Estimated by a model fitted to DFT

Task: estimate the ML-predicted HSE06 hybrid DFT result for the Ge_Zn–K_i complex in zinc telluride.
Answer: association energy (isolated defects minus complex) for (Ge_Zn–K_i) (q = +1) formed from Ge_Zn (q = 0) + K_i (q = +1) 0.25 eV

Q: What does ML-HSE06 hybrid DFT give for the Fe_Si–Fe_i complex in quartz (silica) (P3_221)?
A: The association energy (isolated defects minus complex) for (Fe_Si–Fe_i) (q = +1) formed from Fe_Si (q = 0) + Fe_i (q = +1) is 2.29 eV.

Task: estimate the ML-predicted HSE06 hybrid DFT result for the Fe_i–H_i complex in α-alumina.
Answer: association energy (isolated defects minus complex) for (Fe_i–H_i) (q = -1) formed from Fe_i (q = 0) + H_i (q = -1) 0.49 eV

Task: estimate the estimated HSE06 hybrid DFT result for the N_O–V_O complex in orthorhombic hafnium oxide (Pca2_1) (remark: shallow levels aren't counted).
Answer: transition level ε(+5/+3) measured from the VBM 1.3 eV

Task: estimate the surrogate HSE06 hybrid DFT result for the Cu_i–Mn_i complex in silicon.
Answer: association energy (isolated defects minus complex) for (Cu_i–Mn_i) (q = 0) formed from Cu_i (q = 0) + Mn_i (q = 0) 0.87 eV

Q: What does surrogate HSE06 hybrid DFT give for the La_Zr–Zn_Hf complex in monoclinic HZO (Pc) (alloy with ordered site occupancy)?
A: The association energy (isolated defects minus complex) for (La_Zr–Zn_Hf) (q = -3) formed from La_Zr (q = -1) + Zn_Hf (q = -2) is 0 eV.

Q: What does estimated HSE06 hybrid DFT give for Ni migration by the interstitial mechanism in SiC (P63mc) (4H, charge +2)?
A: The migration barrier is 2.23 eV.

Task: estimate the ML-estimated HSE06 hybrid DFT result for the La_Zr–Re_Zr complex in monoclinic zirconia (remark: shallow levels aren't counted).
Answer: transition level ε(+2/+1) measured from the VBM 2.35 eV